Machine-learning estimates, not calculations

surrogate r2SCAN+rVV10 predicts that the TiSi2(001) [Cmcm]/tetragonal TiH2(101) interface has an ideal work of separation of 2.27 J m-2.
surrogate r2SCAN+rVV10 predicts that the fluorite-type NiSi2(110)/cubic MgAg(110) interface has an ideal work of separation of 1.89 J m-2.
surrogate r2SCAN+rVV10 predicts that the tetragonal TiAl(101)/L12 ScRh3(111) interface has an ideal work of separation of 4.93 J m-2.
surrogate r2SCAN+rVV10 gives I-42d CuAlTe2(110) on R3m GeTe(11-20) an ideal work of separation of 0.75 J m-2.